These calculated values have been blurred a little, so none is exact

Crystal	Case	Method	Remark	Result
rutile GeO2	As_Ge-As_Ge pair	approximate HSE06	-	pair binding energy for a Fermi level at the valence band's top -0.24 eV
bixbyite In2O3	nearest-neighbor pair of interstitial F and Sn substituting for In	approximate HSE06	Sn_In–F_i(+1) is lower with its parts further apart	location of ε(+1/0) above the valence band edge 0.24 eV
rhombohedral YOF	Zn atom at an interstitial site in charge state +2	approximate r2SCAN	-	rate-limiting migration barrier (within the (0 0 1) plane) 2.94 eV
hafnon, HfSiO4	substitutional P on the Si sublattice beside N on the O site	approximate HSE06	-	binding energy of the 0 complex 0.85 eV